Estimated by a model fitted to DFT

alpha-quartz O₂Si, phosphorus dopant on an oxygen site next to a silver dopant on a silicon site by estimated HSE06 → pairing energy for (Ag(Si)–P(O))⁰ formed from Ag(Si)⁻ + P(O)⁺ (positive means attraction) 5.59 eV
AlN, barium dopant on an aluminum site next to an arsenic dopant on a nitrogen site by ML-predicted HSE06 → pairing energy for (As(N)–Ba(Al))⁺ formed from As(N)⁺ + Ba(Al)⁰ (positive means attraction) 1.63 eV
HfO2 (space group Pca21), N on O's site next to interstitial Be by estimated HSE06 → pairing energy for (N(O)–Beᵢ)⁻ formed from N(O)⁻ + Beᵢ⁰ (positive means attraction) 0.29 eV
baddeleyite (O₂Zr), interstitial beryllium next to a zirconium vacancy by estimated HSE06 → pairing energy for (V(Zr)–Beᵢ)²⁻ formed from V(Zr)⁴⁻ + Beᵢ²⁺ (positive means attraction) 4.09 eV